Machine-learning estimates, not calculations

According to estimated r²SCAN+rVV10, P6/mmm YCo5(10-10) on R-3c Zr3O(11-23) has a work of interfacial separation of 4.95 J/m².
According to estimated r²SCAN+rVV10, the PbSe(100) [Fm-3m]/HoNiSb(110) [F-43m] interface has a work of interfacial separation of 1.2 J/m².
According to estimated r²SCAN+rVV10, Pm-3m HoHg(111) on Fm-3m NiSi2(111) has a work of interfacial separation of 2.64 J/m².
According to estimated r²SCAN+rVV10, the ScAl3(110) [Pm-3m]/CuAl2(211) [I4/mcm] interface has a work of interfacial separation of 2.52 J/m².
At the estimated r²SCAN+rVV10 level, the AlPO4(10-10) [P3121]/InBO3(10-11) [R-3c] interface shows a work of interfacial separation of 1.79 J/m².
At the estimated r²SCAN+rVV10 level, the ThSe(100) [Fm-3m]/LaYO3(100) [Pnma] interface (remark: this method failed a lab check: work of separation) shows a work of interfacial separation of 1.1 J/m².
According to estimated r²SCAN+rVV10, the Fe(110) [Im-3m]/La2SiO5(100) [P21/c] interface (remark: this method failed a lab check: work of separation) has a work of interfacial separation of 1.01 J/m².
According to estimated r²SCAN+rVV10, Pa-3 CuS2(110) on Fddd Sc2Te3(001) (remark: this method failed a lab check: work of separation) has a work of interfacial separation of 0.95 J/m².
According to estimated r²SCAN+rVV10, the ZnS(0001)A [P63mc]/CeO2(111) [Fm-3m] interface has a work of interfacial separation of 0.76 J/m².
According to estimated r²SCAN+rVV10, the Y3Ge5(001) [Fdd2]/BaSnO3(110) [Pm-3m] interface (remark: this method failed a lab check: work of separation) has a work of interfacial separation of 1.95 J/m².
According to estimated r²SCAN+rVV10, I-42m V3S(101) on Fd-3m HfW2(111) has a work of interfacial separation of 4.65 J/m².
According to estimated r²SCAN+rVV10, the Ti2O(0001) [P-3m1]/Sc5Si3(0001) [P63/mcm] interface has a work of interfacial separation of 3.63 J/m².
According to estimated r²SCAN+rVV10, the KBr(100) [Fm-3m]/RbIO3(11-20) [R3m] interface has a work of interfacial separation of 0.29 J/m².
At the estimated r²SCAN+rVV10 level, the Pt3Ge(101) [I4/mcm]/ZnSnF6(01-12) [R-3] interface (remark: this method failed a lab check: work of separation) shows a work of interfacial separation of 0.5 J/m².
At the estimated r²SCAN+rVV10 level, the Ti5Al2C3(0001) [R-3m]/CaSO4(001) [Cmcm] interface (remark: this method failed a lab check: work of separation) shows a work of interfacial separation of 0.92 J/m².
According to estimated r²SCAN+rVV10, the Sr2Nb5O9(001) [P4/mmm]/ThRh3(111) [Pm-3m] interface has a work of interfacial separation of 1.86 J/m².